Machine-learning estimates, not calculations

formula & method & remark & work of separation [J/m²] \\
\hline
SrMg(100)/ScF$_3$(100) stack & estimated r2SCAN+rVV10 & this method failed a lab check: work of separation & 1.03 \\
Cmmm BiTi8O7(010) on R-3c Zr3O(10-11) & estimated r2SCAN+rVV10 & - & 2.05 \\
ScVO$_4$(100)/NiF$_2$(110) stack & estimated r2SCAN+rVV10 & - & 1.05 \\
PtGe(101)/PbTe(110) stack & estimated r2SCAN+rVV10 & this method failed a lab check: work of separation & 1.06 \\
WC(10$\bar{1}$1)/ScAl$_3$(111) stack & estimated r2SCAN+rVV10 & - & 3.62 \\
GaSb(100)/Sr$_2$TiO$_4$(001) stack & estimated r2SCAN+rVV10 & - & 0.75 \\
body-centered cubic W(110)/VB(001) stack & estimated r2SCAN+rVV10 & - & 5.62 \\
hexagonal NbN(10$\bar{1}$0)/A15 W(110) stack & estimated r2SCAN+rVV10 & - & 3.98 \\